Rough figures, taken from calculations and perturbed at random

Crystal; Symmetry; System; Method; Remark; Association energy (isolated defects minus complex) for C(O)^••• + N(O)′ → (C(O)-N(O))^•• [eV]
monoclinic HfO2; P21/c; C on O's site next to N on O's site; approximate DFT-HSE06; a level of C_O–N_O may be missing; 2.58